Approximate values from a learned model (not simulated directly):

| compound | space group | theory | dimensionless Fröhlich coupling strength for electrons |
|---|---|---|---|
| Gd2Pd2Se5 | P42/m | ML-r2SCAN meta-GGA | 0.59 |
| CuZr2N3 | P63/mmc | ML-r2SCAN meta-GGA | 1.05 |
| Ag3InGeO5 | P21/m | ML-r2SCAN meta-GGA | 0.92 |
| Al6Ag3Pd3Se4S8 | P2/m | ML-r2SCAN meta-GGA | 1.00 |
| KZnSbClF5 | P212121 | ML-r2SCAN meta-GGA | 7.6 |
| TmZnAsO | P4/nmm | ML-r2SCAN meta-GGA | 1.06 |
| TlCa2Br5 | I4/mcm | ML-r2SCAN+rVV10 and r2SCAN | 5.0 |
| YCu3Te3 | R-3 | ML-r2SCAN meta-GGA | 0.60 |
| Ca4P2Te | I-42d | ML-r2SCAN+rVV10 and r2SCAN | 1.82 |
| Sc2SnO5 | I41/amd | ML-r2SCAN meta-GGA | 2.00 |
| DyWO4Cl | C2/m | ML-r2SCAN meta-GGA | 3.8 |
| Li2V2Si5O13 | P-1 | ML-r2SCAN meta-GGA | 2.00 |